# ML estimates for materials that may not exist (not first-principles results)

an ML model of the study of adsorption in HSE06+D4 (starting from r2SCAN's structures) run on Ti5Ni3(100) slab (P4/mmm, tetragonal) finished: H adsorption energy (HSE06+D4) = -1.24 eV
an ML model of the study of adsorption in HSE06 (starting from r2SCAN's structures) run on Sn3AsSb(001) slab (P4/nmm, tetragonal) finished: adsorption energy E_ads of O at the HSE06 level = 1.10 eV
ML-BEEF-vdW, on RPBE's structures run on Hf3SeO(01-13) slab (P-3m1, trigonal) finished: BEEF-vdW chlorine adsorption energy E_ads = -2.65 eV
ML-RPBE run on Mn3V5Cr6Si4C3(130) slab (Cmcm, orthorhombic) finished: adsorption energy of atomic oxygen at the GGA-RPBE level = -1.52 eV